Au2Ga contact on AlGaN2 (0001); ML-r2SCAN meta-GGA; interface energy 0.91 J/m²
1L-MoSSe (Se side down)/Cd (10-10); ML-r2SCAN+rVV10 with HSE06 band edges (remark: this method failed a lab check); electron barrier 0.68 eV
amorphous Se69La27Sc4 oxynitride with 32% N; ML-HSE06 hybrid DFT (remark: a learned potential made the glass); estimated gap with tail states 3.48 eV
C15H12F2N2O3 in Cc, no. 9; ML-r2SCAN+rVV10; mean electron mass 8.3 electron masses
Sc2SnSb2O10 in P-1, no. 2; ML-r2SCAN and HSE06; electronic permittivity 3.91
Er5Fe20Si4Ge6 in P-1, no. 2; ML-r2SCAN meta-GGA; shear modulus 65 GPa
ZrH contact on Si (111); ML-r2SCAN meta-GGA; interface energy -0.29 J/m²
FrRbCoCl5 in Imm2; ML-r2SCAN+U+rVV10; estimated band gap 1.25 eV
ThZrMn18Co20 in I4/m, no. 87; ML-r2SCAN meta-GGA; shear modulus 98 GPa
Pd4Au in R3m, no. 160, Pd vacancy migration, path: the easiest; ML-r2SCAN on a learned potential's paths; migration barrier 0.93 eV
hexagonal Pt2B (10-10) on a monoclinic ZrS3 (001) substrate; ML-r2SCAN+rVV10 (remark: this method failed a lab check); work of separation 0.96 J/m²
Cs2Pt3S4 in Fmmm, S on Cs's site; ML-r2SCAN+rVV10 with HSE06 band edges (remark: further charges may be stable); transition level above valence band (+1/0) 0.37 eV
Ba2Na5TaGeP6 in Cc, no. 9; ML-r2SCAN meta-GGA (remark: without LO-TO splitting); top optical phonon 408 cm⁻¹
amorphous Si-La-Ti-O (cation ratio Si:La:Ti = 41:39:20); ML-r2SCAN with HSE06's shift (remark: a learned potential made the glass; this method failed a lab check); estimated Tauc gap 4.61 eV
AgAlP2Se6 in C2, no. 5; ML-r2SCAN meta-GGA; estimated band gap 1.51 eV
Lu4HfTi3O14 in Cm; ML-r2SCAN+U; bulk modulus 184 GPa